Estimated by a model fitted to DFT

{"compound": "LaGaO₃(100)/Sr₃V₂O₈(011̄2) junction", "method": "surrogate r2SCAN+rVV10", "work of separation W_sep [J m⁻²]": 1.53}
{"compound": "Ir(111)/LaMg₂(111) junction", "method": "surrogate r2SCAN+rVV10", "work of separation W_sep [J m⁻²]": 4.01}
{"compound": "Rb₂SnCl₆(100)/ferroelectric orthorhombic ZrO₂(100) junction", "method": "surrogate r2SCAN+rVV10", "work of separation W_sep [J m⁻²]": 0.33}
{"compound": "Pnma Cr3C(010) on Cmcm SnSe(010)", "method": "surrogate r2SCAN+rVV10", "remark": "this method failed a lab check: work of separation", "work of separation W_sep [J m⁻²]": 2.57}
{"compound": "Im-3m W(110) on P6/mmm MgB2(10-10)", "method": "surrogate r2SCAN+rVV10", "work of separation W_sep [J m⁻²]": 5.33}
{"compound": "ilmenite-type CaSnO₃(0001)/PbBr₂(001) junction", "method": "surrogate r2SCAN+rVV10", "work of separation W_sep [J m⁻²]": 0.39}
{"compound": "Re(0001) on Al2O3(11−20) (corundum structure)", "method": "surrogate r2SCAN+rVV10", "remark": "this method failed a lab check: a work of adhesion's change between two substrates", "work of separation W_sep [J m⁻²]": 1.59}
{"compound": "Ta₂Si(112)/MoSe₂(0001) junction", "method": "surrogate r2SCAN+rVV10", "remark": "this method failed a lab check: work of separation", "work of separation W_sep [J m⁻²]": 1.33}
{"compound": "InP(111)A/ZnTe(111)B junction", "method": "surrogate r2SCAN+rVV10", "work of separation W_sep [J m⁻²]": 1.42}
{"compound": "TiAlN₂(110) [rock salt (100)]/BiCuS₂(001) junction", "method": "surrogate r2SCAN+rVV10", "remark": "this method failed a lab check: work of separation", "work of separation W_sep [J m⁻²]": 1.12}
{"compound": "NbGe₂(0001)/NbRu(110) junction", "method": "surrogate r2SCAN+rVV10", "work of separation W_sep [J m⁻²]": 4.26}
{"compound": "Fm-3m Ag(110) on P21 HfZrO4(001) [ferroelectric hafnia (100)]", "method": "surrogate r2SCAN+rVV10", "remark": "this method failed a lab check: work of separation", "work of separation W_sep [J m⁻²]": 0.83}
{"compound": "LaRhO₃(100)/GaAs(110) junction", "method": "surrogate r2SCAN+rVV10", "work of separation W_sep [J m⁻²]": 1.79}
{"compound": "RuO₂(101)/Nb(110) junction", "method": "surrogate r2SCAN+rVV10", "work of separation W_sep [J m⁻²]": 4.99}
{"compound": "P6/mmm SrPd5(10-10) on Pm-3m LaSn3(111)", "method": "surrogate r2SCAN+rVV10", "work of separation W_sep [J m⁻²]": 3.07}
{"compound": "LuMg(100)/HfGe₂(001) junction", "method": "surrogate r2SCAN+rVV10", "work of separation W_sep [J m⁻²]": 2.8}